Na₃SeF in Pm3̄m, No. 221 (at 300 kelvin) was studied in ML-DFT (r2SCAN), where its kL (no isotope scattering) equals 2.19 W/mK.

Within ML-DFT (r2SCAN), CsNaSnF₆ in Pbcn, No. 60 (at 300 kelvin) is found to have a kL (no isotope scattering) of 0.75 W/mK.

TlBa2F5 in R32 (at 300 K) was studied in ML-r2SCAN+rVV10, where its kL (no isotope scattering) equals 1.14 W/mK.

Within ML-r2SCAN+rVV10, InAsSe in Pnma, No. 62 (temperature: 300) is found to have an isotopically pure average lattice thermal conductivity at 300 K (r2SCAN, BTE) of 5.3 W/mK.

ZnPbO₃ in Pnma, No. 62 (at 300 kelvin) was studied in ML-DFT (r2SCAN), where its kL (no isotope scattering) equals 2.75 W/mK.

Ca₃Al₂Sn₃O₁₂ in Ia3̄d, No. 230 (at 300 kelvin) was studied in ML-DFT (r2SCAN), where its kL (no isotope scattering) equals 4.9 W/mK.

Within ML-r2SCAN+rVV10, Li₂PdAs₄Se₆S₂ in P1̄, No. 2 (temperature: 300) is found to have an isotopically pure average lattice thermal conductivity at 300 K (r2SCAN, BTE) of 1.18 W/mK.

Within ML-DFT (r2SCAN), PbPt2O6 in Pbcn (at 300 K) is found to have a kL (no isotope scattering) of 13.4 W/mK.

Within ML-r2SCAN+U, TmMoO₄ in C2/c, No. 15 (at 300 kelvin) is found to have a kL (no isotope scattering) of 6.2 W/mK.

Within ML-r2SCAN+U, monoclinic bismuth chromite (at 300 kelvin) is found to have a kL (no isotope scattering) of 3.5 W/mK.

Within ML-DFT (r2SCAN), Cs₂Nd₂(SO₃)(TeO₃)I₄ in Pm, No. 6 (temperature: 300) is found to have an isotopically pure average lattice thermal conductivity at 300 K (r2SCAN, BTE) of 0.36 W/mK.

Within ML-r2SCAN+rVV10, MgSb₂Se₂S₂ in Pnma, No. 62 (temperature: 300) is found to have an isotopically pure average lattice thermal conductivity at 300 K (r2SCAN, BTE) of 1.73 W/mK.

Within ML-DFT (r2SCAN), ordered Sn₀.₅Ge₀.₅S in R3m, No. 160 is found to have an isotopically pure average lattice thermal conductivity at 300 K (r2SCAN, BTE) of 1.84 W/mK.

SrGa₄Sb₂O₁₂ in I4/m, No. 87 (at 300 kelvin) was studied in ML-DFT (r2SCAN), where its kL (no isotope scattering) equals 3.9 W/mK.

LuSc2Al5O12 in Cmcm (at 300 K) was studied in ML-DFT (r2SCAN), where its kL (no isotope scattering) equals 7.0 W/mK.

Within ML-DFT (r2SCAN), Ca₂Si₂BAsP₄ in P1, No. 1 (at 300 kelvin) is found to have a kL (no isotope scattering) of 2.33 W/mK.

Within ML-DFT (r2SCAN), RbGdTeSe in R3m (temperature: 300) is found to have an isotopically pure average lattice thermal conductivity at 300 K (r2SCAN, BTE) of 2.53 W/mK.

Within ML-DFT (r2SCAN), CaGd₂ZnO₅ in Pnma, No. 62 (at 300 kelvin) is found to have a kL (no isotope scattering) of 2.75 W/mK.

Within ML-r2SCAN+rVV10, CdAlSbS in R3m, No. 160 is found to have an isotopically pure average lattice thermal conductivity at 300 K (r2SCAN, BTE) of 10.2 W/mK.

Within ML-DFT (r2SCAN), Sr₁₁MgAg₄Ir₂O₁₁ in C222, No. 21 (at 300 kelvin) is found to have a kL (no isotope scattering) of 2.00 W/mK.

Cu2MgSnTe4 in I-42m (at 300 K) was studied in ML-r2SCAN+rVV10, where its kL (no isotope scattering) equals 6.2 W/mK.

Within ML-DFT (r2SCAN), VSnBi₃Se₃O₁₆ in Fdd2, No. 43 (temperature: 300) is found to have an isotopically pure average lattice thermal conductivity at 300 K (r2SCAN, BTE) of 1.02 W/mK.

Zn₂CdTe₂S in Cmc2₁, No. 36 (at 300 kelvin) was studied in ML-r2SCAN+rVV10, where its kL (no isotope scattering) equals 5.7 W/mK.

Within ML-r2SCAN+rVV10, CdGeSbAs in C2/c (at 300 K) is found to have a kL (no isotope scattering) of 3.9 W/mK.

LaCl3 in P63/m (at 300 K) was studied in ML-r2SCAN+rVV10, where its kL (no isotope scattering) equals 2.79 W/mK.

Mn₂InMo₃Se₈ in R3̄m, No. 166 (temperature: 300) was studied in ML-DFT (r2SCAN), where its isotopically pure average lattice thermal conductivity at 300 K (r2SCAN, BTE) equals 5.9 W/mK.

Ra4Nb2WO12 in R3m (at 300 K) was studied in ML-DFT (r2SCAN), where its kL (no isotope scattering) equals 2.25 W/mK.

Within ML-DFT (r2SCAN), AgIn(NS4)2 in C2/m (at 300 K) is found to have a kL (no isotope scattering) of 0.94 W/mK.

Within ML-r2SCAN+rVV10, NiPt₄S₅ in P4₂/mmc, No. 131 (at 300 kelvin) is found to have a kL (no isotope scattering) of 45 W/mK.

Mg₄ZrGe₃N₈ in P1, No. 1 (temperature: 300) was studied in ML-r2SCAN+rVV10, where its isotopically pure average lattice thermal conductivity at 300 K (r2SCAN, BTE) equals 35 W/mK.

Sr₂OCl₂ in P1, No. 1 (at 300 kelvin) was studied in ML-r2SCAN+rVV10, where its kL (no isotope scattering) equals 1.59 W/mK.

Within ML-r2SCAN+rVV10, KCu₂NbTe₄ in C2, No. 5 (temperature: 300) is found to have an isotopically pure average lattice thermal conductivity at 300 K (r2SCAN, BTE) of 0.59 W/mK.